Predictions of a model fitted to DFT for known or invented materials:

We ran ML-r²SCAN on YNiPt2 intermetallic (P4/mmm) and found that its V/N is 16.3 Å3/atom.